Estimates, from a fitted model

Columns: ML-estimated energy gap [eV]; ML-estimated formation enthalpy [eV/atom]
Na4Ge5S12 2.9 -0.78
ScCu0.85Ni0.15Ca0.01O2 3.7 -2.66
LaNaOS 4.0 -2.63
Ba4Cu12Rb6Te13 1.6 -0.81
NiCd2O4 1.2 -1.11
In0.05Ga0.95N 3.1 -0.68
TmCoS3 0.70 -1.38
K2LiCr2AsO10 2.4 -1.90